Compound, Symmetry, Case, Functional, Remark, Result
La4SiO8, P2, -, ML-r²SCAN, without LO-TO splitting, highest optical phonon frequency at Γ 892 cm⁻¹
amorphous Hf94Ba6 oxynitride with 50% N, -, -, ML-r²SCAN, a learned potential made the glass, zero-frequency dielectric constant 23.6
amorphous Ga0.07As0.42Se0.41S0.1, -, -, an ML model of a learned potential, -, mass density (ρ) 4.21 g/cm3
Pr4FeIr, Pmc21, -, "ML-r²SCAN, quasi-harmonic to first order", -, average linear CTE at 300 K (r2SCAN) 9.9 ×10⁻⁶ K⁻¹
amorphous Te0.55Nb0.27La0.18O2.04, -, -, ML-r²SCAN with HSE06's shift, a learned potential made the glass; this method failed a lab check, predicted Tauc-plot optical bandgap 3.78 eV
Ba2AsBr, No. 126, -, ML-HSEsol, -, low-frequency dielectric constant 15.9
caesium triborate, No. 19, "boron vacancy hopping, ion charge: 2, path: the easiest", ML-HSE06 on a learned potential's paths, -, migration barrier 1.32 eV
ScNiSi on AlP(001), -, -, ML-r²SCAN, -, areal energy density of the interface 0.53 J/m2
Co2Si on Ge(001), -, -, ML-r²SCAN, -, areal energy density of the interface 1.44 J/m2
α-Ga2O3(0001)–Re interface, -, -, ML-r²SCAN, -, areal energy density of the interface 2.15 J/m2
amorphous Si0.53Sr0.27La0.2O1.63, -, -, ML-r²SCAN, a learned potential made the glass, per-atom formation energy -3.24 eV per atom
In3ONS2, C2/m, "Cu on In's site, in the growth that favours it most", ML-r²SCAN with HSE06 band edges, further charges may be stable, energy of defect formation with the Fermi level at the gap centre 2.72 eV
Y2Ti5Rh3(010) surface, No. 36, -, ML-r²SCAN, -, meta-GGA (r2SCAN) adsorption energy for *H -1.04 eV
lanthanum diselenide, No. 14, "Cu_{i} defect, Δμ at the growth limit of lowest defect ΔH_f", ML-r²SCAN+rVV10 with HSE06 band edges, further charges may be stable, energy of defect formation with the Fermi level at the gap centre 0.91 eV
InAs0.3125P0.6875/In0.5625Al0.4375As0.9375P0.0625 heterojunction (substrate: AlP0.0625Sb0.9375(001)), -, -, ML-HSE06 with spin–orbit coupling, this method failed a lab check, VBO (InAs0.3125P0.6875 − In0.5625Al0.4375As0.9375P0.0625) -0.05 eV
Pr3ScO6, No. 148, "V_{O}⁰ defect, in the oxygen-rich limit", ML-r²SCAN, -, energy of formation 6.75 eV